Estimated by a model fitted to DFT

monoclinic TaSe3 (001)/hexagonal NiAs (10-10) interface by ML-estimated r2SCAN+rVV10 => work of separation 0.82 J/m²
cubic YbHg (111)/cubic ThN (100) interface by ML-estimated r2SCAN+rVV10 => work of separation 1.55 J/m²
cubic Mo3Si (110)/cubic BaSe (100) interface by ML-estimated r2SCAN+rVV10 (remark: this method failed a lab check: work of separation) => work of separation 1.38 J/m²
tetragonal RbN3 (100)/hexagonal CdSe (10-10) interface by ML-estimated r2SCAN+rVV10 => work of separation 0.34 J/m²
Li(110) on NbN(110) (rock salt structure) by ML-estimated r2SCAN+rVV10 (remark: this method has passed no lab check, and failed one on pairs that react) => work of separation 2.51 J/m²
hexagonal V2AlC (0001)/trigonal Ti2O (10-10) interface by ML-estimated r2SCAN+rVV10 => work of separation 5.42 J/m²
tetragonal MoSi2 (001)/cubic Ge (100) interface by ML-estimated r2SCAN+rVV10 (remark: this method failed a lab check: work of separation) => work of separation 1.88 J/m²
NiAl(110) on CdF2(110) (fluorite structure) by ML-estimated r2SCAN+rVV10 (remark: this method failed a lab check: a work of adhesion's change between two substrates) => work of separation 1.42 J/m²